crystal  symmetry  method  ωp [eV]
Sc4Ir2CuZn  #166  ML-r2SCAN  4.57